Approximate values: calculated results with some random noise added.

If approximate HSE06 is used for Se in place of Ge at the interface of GaAs on Ge(001) (1.55×10¹⁴ per cm²), the resulting E(impurity at interface) − E(impurity in bulk Ge) is about -0.49 eV.
Here the interfacial segregation energy relative to bulk GaAs for Na as an interstitial at the interface of GaAs on Ge(110) (1.46×10¹⁴ per cm²) is given by approximate r²SCAN as about -0.16 eV.
The E(impurity at interface) − E(impurity in bulk Si) for an interfacial Pb_Ge or Pb_Si defect in the Si$_{0.5}$Ge$_{0.5}$/Si(001) heterostructure (1.69×10¹⁴ atoms/cm²) (remark: the alloy is an ordered stand-in), according to approximate HSE06, is about 0.0 eV.
Approximate r²SCAN predicts the interfacial segregation energy relative to bulk Si$_{0.5}$Ge$_{0.5}$ for S in place of Ge or Si at the interface of Si0.5Ge0.5 on Ge(001) (1.55×10¹⁴ per cm²) (remark: the alloy is an ordered stand-in) to be 0.1 eV.
